According to ML-r²SCAN+rVV10, amorphous In53Al47 oxide (remark: a learned potential made the glass) has a density of 5.3 g/cm³. According to ML-r²SCAN+D3, non-crystalline S0.63Si0.21Sb0.16 (remark: a learned potential made the glass) has a formation energy of -0.5 eV/atom. At the ML-r²SCAN and HSE06 level, triclinic Ba4PbMo5O10F20 (space group #1) shows a static permittivity of 12. At the ML-r2SCAN level, orthorhombic La2NiIrSi2 (space group #44) shows a shear modulus of 32 GPa. At the ML-r2SCAN level, Dy on ZnO(0001) shows an interface energy of -7.1 J/m². At the ML-r2SCAN level, the (21-31) facet of rhombohedral DyAl (space group #160) shows a surface energy of 1.3 J/m². According to ML-r²SCAN+rVV10, triclinic Rb2BaCl6 (space group #2) has a hole mass of 6 m_e. According to ML-r2SCAN, amorphous Si53Mg47 oxynitride with 71% N (remark: a learned potential made the glass) has a static dielectric constant of 10. At the ML-r²SCAN+rVV10 level, the (211) facet of cubic ScTaZn2 (space group #225) shows a work function of 3.9 eV. According to ML-r²SCAN with HSE06 band edges, the S vacancy (V_S) in tetragonal BaZnS2 (space group #115) (under the most favorable growth conditions for the defect) (remark: further charges may be stable) has a formation energy with Fermi level in mid gap of 0.5 eV. According to ML-r2SCAN, the (010) facet of orthorhombic Pd3Ru5 (space group #65) has a surface energy of 1.7 J/m². At the ML-r²SCAN+rVV10 level, non-crystalline Sb0.5Se0.27Si0.23 (remark: a learned potential made the glass) shows a density of 4.9 g/cm³. At the ML-HSE06 + spin-orbit coupling level, Al0.375Ga0.625As0.875P0.125/AlP0.8125Sb0.1875 on GaAs(001) (remark: this method failed a lab check) shows a hole barrier from the first layer into the second of 0.2 eV. At the ML-r²SCAN and r²SCAN+rVV10 level, tetragonal Ga2SeS2 (space group #109) shows a static permittivity of 8. According to ML-r2SCAN, orthorhombic Sc2InN3 (space group #36) has a predicted band gap of 2.2 eV. At the ML-r²SCAN+rVV10 level, trigonal Ga2InSe3 (space group #164) shows an energy of formation of -0.6 eV per atom. At the ML-r2SCAN level, hexagonal YHTe (space group #187) shows a hole mass of 0.27 m_e. At the ML-r²SCAN with HSE06 band edges level, Co2Si on GaAs(110) (remark: this method failed a lab check) shows an electron barrier of 0.5 eV. According to ML-r²SCAN+rVV10, orthorhombic CsCuTiSeS2 (space group #36) has a shear modulus of 20 GPa. According to ML-r2SCAN, V3Sn on InAlAs2(001) has an interface energy of 0.6 J/m². According to ML-optB86b-vdW, La2AlGa (space group R3m) has an energy of formation of -0.5 eV per atom. According to ML-r²SCAN+rVV10, non-crystalline Te0.68Sn0.22P0.1 (remark: a learned potential made the glass) has a density of 5.7 g/cm³. At the ML-r²SCAN+rVV10 level, a film of Co(0001) on BaO-terminated BaSnO3(001) (cubic perovskite type) (remark: this method failed a lab check) shows a work of separation of 0.9 J/m². At the ML-r²SCAN+rVV10 level, the (001) facet of monoclinic Pd2Cd3 (space group #12) shows a work function of 4.1 eV. According to ML-r2SCAN, Sc3CSbN (space group Fmm2) has a predicted band gap of 0.0 eV. At the ML-r²SCAN+rVV10 with HSE06 band edges level, tetragonal InGaAs2(100) [zincblende (110)] covered by cubic HfB12(100) (remark: this method failed a lab check) shows an electron barrier of 0.0 eV. According to ML-r2SCAN, tetragonal La4W (space group #87) has a predicted band gap of 0.0 eV. According to ML-r2SCAN, CaPt4(PO4)6 (space group R-3) (at 300 K) has an isotopically pure lattice thermal conductivity of 2.8 W/(m K). According to ML-r2SCAN, rhombohedral ZnBe4Te4S (space group #160) (temperature: 300) has a mean lattice thermal conductivity with one isotope of each element at 300 K by the Boltzmann equation in r2SCAN of 32 W/(m K). At the ML-r²SCAN with HSE06's shift level, non-crystalline Si0.48B0.42Ba0.05Nb0.05Ox (remark: a learned potential made the glass; this method failed a lab check) shows a predicted Tauc gap of 5.2 eV. According to ML-r2SCAN, Sc3Se5 (space group C2/m) has a hole mass of 0.7 m_e. According to ML-r2SCAN, hexagonal Rb3YTlBiF11 (space group #189) has a hole mass of 7 m_e.